| Crystal | Space group | Method | Result |
|---|---|---|---|
| monoclinic NaTaVCu5S8 | Cc | ML-r2SCAN+rVV10 | average LTC at 300 K excluding isotope scattering, from r2SCAN Boltzmann transport calculations 1.51 W m⁻¹ K⁻¹ |
| t-LaNbO4 | - | ML-r2SCAN+rVV10 | conduction-band effective mass 3.6 m₀ |